Machine-learning estimates, not calculations

ML-predicted r²SCAN+rVV10 gives LaRh₂(111) on rhombohedral LaAlO₃(0001) (remark: this method failed a lab check: work of separation) an ideal work of separation (W_sep) of 1.8 J m⁻².
ML-predicted r²SCAN+rVV10 gives Ti₂GaN(0001) on BiOI(001) (remark: this method failed a lab check: work of separation) an ideal work of separation (W_sep) of 1 J m⁻².
ML-predicted r²SCAN+rVV10 predicts that P63/mmc Ta2GaC(0001) on P6222 TaGe2(0001) has an ideal work of separation (W_sep) of 4.6 J m⁻².
ML-predicted r²SCAN+rVV10 predicts that TiAlN₂(001) [rock salt (100)] on RuAl(100) has an ideal work of separation (W_sep) of 6.3 J m⁻².
ML-predicted r²SCAN+rVV10 gives F-43m BeS(111)A on P63/mmc BN(0001) an ideal work of separation (W_sep) of 0.4 J m⁻².
ML-predicted r²SCAN+rVV10 gives Mo₃Si(111) on BaZnO₂(10-10) (remark: this method failed a lab check: work of separation) an ideal work of separation (W_sep) of 2.5 J m⁻².
ML-predicted r²SCAN+rVV10 predicts that Ni(100) on SrGd₂O₄(001) (remark: this method failed a lab check: work of separation) has an ideal work of separation (W_sep) of 1.5 J m⁻².
ML-predicted r²SCAN+rVV10 predicts that CuGaSe₂(110) on Na₃PaF₈(110) has an ideal work of separation (W_sep) of 0.4 J m⁻².
ML-predicted r²SCAN+rVV10 gives Fm-3m ScSb(100) on Pm-3m SrTl(111) an ideal work of separation (W_sep) of 1 J m⁻².
ML-predicted r²SCAN+rVV10 predicts that InP(111)A on Be₂C(111) has an ideal work of separation (W_sep) of 0.6 J m⁻².
ML-predicted r²SCAN+rVV10 predicts that RuO₂(110) on CaMg₂As₂(0001) (remark: this method failed a lab check: work of separation) has an ideal work of separation (W_sep) of 1.6 J m⁻².
ML-predicted r²SCAN+rVV10 gives Fd-3m ZnFe2O4(100) on I41/amd BaCu2O2(001) an ideal work of separation (W_sep) of 2 J m⁻².